# Learned estimates of DFT results for real and hypothetical materials

When amorphous nickel-antimony-tellurium-selenium (5 at.% Ni, 11 at.% Sb, 75 at.% Te and 9 at.% Se) is calculated with ML-r2SCAN with HSE06's shift (remark: a learned potential made the glass; this method failed a lab check), the estimated Tauc gap energy ET is 0.56 eV.
We ran ML-r2SCAN with HSE06's shift on amorphous Si23.3B16.2O39.3N21.2 (remark: a learned potential made the glass; this method failed a lab check) and found that its estimated Tauc gap energy ET is 5.36 eV.